According to ML-r²SCAN, the TiV2P(1 1 0) surface (space group P4/nmm) has a workfunction of 4.07 eV. According to ML-r²SCAN+U, the (10-1) surface of Bi8Cr7RhO24 (space group P-1) has an ionisation energy of 4.12 eV. According to ML-r²SCAN+rVV10 with HSE06 band edges, P-4m2 Si3Ge(112) [diamond structure (110)] on P21/c SrNb2O6(010) has a valence-band offset (Si3Ge minus SrNb2O6) of 3.93 eV. At the ML-r²SCAN level, the ScCu3Ni2Pd6(0 0 1) surface (space group Pm) shows a workfunction of 4.74 eV.